Compound; Symmetry; Case; Theory; Remark; Result
Ba6Bi2SbN; P2_12_12_1; -; ML-r²SCAN; -; ε_∞ (r2SCAN) 10
Zr2PN; P63/mmc; -; ML-r²SCAN; -; G 123 GPa
AgPS; Pnma; -; ML-r²SCAN; -; high-frequency relative permittivity 9
Sr3Au on amorphous SiO2; -; -; ML-r²SCAN; "a learned potential made the glass; this method failed a lab check"; effective metal work function 2.9 eV
Fe(BrO3)2(10-1) slab; C2/c; -; ML-r²SCAN+U+rVV10; -; surface energy per unit area 0.3 J/m2
CuBiTeSe; P3m1; -; ML-r²SCAN; without LO-TO splitting; highest Γ-point phonon frequency 176 cm-1
AlRu/amorphous HfSiO4 interface; -; -; ML-r²SCAN; a learned potential made the glass; unrelaxed W_ad 1.4 J/m2
HfTa2Te6(101) slab; C2/m; -; ML-r²SCAN+D4; -; WF 4.7 eV
amorphous 48.4SiO2-21.6Al2O3-20.9SrO-9.2K2O (mol%); -; -; ML-r²SCAN+rVV10; a learned potential made the glass; Young's modulus 62 GPa
Zr5Ge2; P-31m; zirconium vacancy hopping, path: the easiest; ML-r²SCAN on a learned potential's paths; -; barrier height for migration 0.8 eV
Rh4Zr3Te4; P-43m; vacancy on the tellurium sublattice (V_Te); ML-HSE06; further charges may be stable; (+/0) defect level above the top of the valence band 0.5 eV
GaAs/Al0.625Ga0.375As0.6875P0.3125 on GaAs(001); -; -; ML-HSE06+SOC; this method failed a lab check; conduction band lineup (Al0.625Ga0.375As0.6875P0.3125 measured from GaAs) 0.1 eV
Au2SbAg2; P6_3/mmc; -; ML-r²SCAN+rVV10; -; plasma energy 5.9 eV
PtSb on Ge(110); -; -; ML-r²SCAN with HSE06 band edges; this method failed a lab check; φ_Bn 0.7 eV
ScGaN2; Pmc21; interstitial Ga; ML-HSE06; further charges may be stable; (+/0) defect level above the top of the valence band 3.4 eV
Ti7GeO16(110) slab; Pc; -; ML-r²SCAN; -; surface energy per unit area 1.1 J/m2
Be/amorphous SiO2 interface; -; -; ML-r²SCAN; "a learned potential made the glass; this method failed a lab check"; effective metal work function 3.8 eV
Gd3YTi4O14(01-1) slab; P-1; from the bulk band edges; ML-HSE06; -; valence band maximum below the vacuum level 7.6 eV
Ca2SrSnO; Imma; -; ML-r²SCAN+rVV10; -; G 44 GPa
NaSmP2S6; P21/c; Ta on P's site; ML-HSE06; "further charges may be stable; 4f levels left out"; (0/−) defect level above the top of the valence band 2.9 eV
amorphous Ge8Ga9Te5Se78; -; -; ML-r²SCAN+D3; a learned potential made the glass; estimated band gap E_g excluding band-tail states 1.4 eV
C8H6P3AgO2; P-1; -; ML-r²SCAN+rVV10; -; m_e* 4 m_0
amorphous Lu0.6Hf0.4S1.24N0.31/Ge7Sn heterojunction; -; -; ML-r²SCAN with hybrid band edges; "a learned potential made the glass; this method failed a lab check"; conduction band lineup (Lu0.6Hf0.4S1.24N0.31 measured from Ge7Sn) 2.1 eV
amorphous Y0.8Si0.2O0.478N0.748; -; -; ML-r²SCAN with HSE06's shift; "a learned potential made the glass; this method failed a lab check"; estimated Tauc gap 3.2 eV
HfS2 (0001) contacted by Ti3B4 (001); -; -; ML-r²SCAN+rVV10 with HSE06 band edges; this method failed a lab check; φ_Bn 0.2 eV
ordered BaAg2In0.5Ga1.5; P-4m2; -; ML-r²SCAN; -; E_f -0.3 eV per atom
ScAl3C3(0001) slab; P-31m; -; ML-r²SCAN; -; valence band maximum below the vacuum level 2.5 eV
YB12 (111) on top of Cs2TeBr6 (111); -; -; ML-r²SCAN+rVV10; this method failed a lab check; work per unit area to separate the interface into two free surfaces 0.4 J/m2
Ni (111) in contact with LaInO3 (010); -; -; ML-r²SCAN+rVV10 with HSE06 band edges; -; φ_Bn 2.0 eV
Ti2Ni9Os21Rh5Au; Cmm2; -; ML-r²SCAN; -; bulk elastic modulus 321 GPa
ScNi2 (100) on top of Ag2SeO4 (001); -; -; ML-r²SCAN+rVV10; this method failed a lab check; work per unit area to separate the interface into two free surfaces 4.9 J/m2
TiS3 (001)/Cu2SiSe3 (010) stack; -; -; ML-r²SCAN+rVV10 with HSE06 band edges; -; valence band lineup (TiS3 measured from Cu2SiSe3) -0.3 eV